Estimates, from a fitted model

For each compound: ML-estimated hardness [gigapascals]; ML-estimated Young's modulus [gigapascals]
Co2.7Fe0.3Ga5O12: 12 220
MgSc2: 1.4 74
K12Sb4Te13: 0.73 17
Cr2AsC: 6.2 230
Ta3Ag5S10: 1.5 47
Cu0.05As1.9Se2.32Te0.58: 1.2 38
FeCoNiCrPt: 2.5 230
Ti0.26In0.74O: 5.3 90
SrAl2Au3: 4.7 90
cubic Ti0.59V0.41C (Fm-3m): 34 480
tetragonal Cu1.95Ag0.01S (P4_32_12): 1.2 75
Nd3Ni4Sb4: 5.2 120
Ti3SiW2: 13 250
TaC0.9306N0.0094: 16 507
Dy2Si2Au: 5.6 160
Mn2PdO4F2: 7.7 130
Cu1.95ZnGe0.37Si0.6272As0.0128Se4: 3.2 75
Cu2HgGe0.6Sn0.4Se4: 1.9 58
SiB2Ru5: 13 320
CeAlCu2: 4.7 90
H4PbIn6S2: 1.2 29
W2O: 13 290
Pt0.95Rh0.05: 0.79 170
Ce3Si2: 4.2 77